| compound | functional | remark | formation energy [eV/atom] |
|---|---|---|---|
| tin aluminum gallium oxide glass (Sn$_{0.57}$Al$_{0.27}$Ga$_{0.16}$O$_{1.785}$) | ML-r²SCAN+rVV10 | a learned potential made the glass | -2.12 |